At the ML-r2SCAN+rVV10 level, HfTi₃Sn₂Ge₆O₂₄ (C2/c) shows a shear modulus of 97 GPa.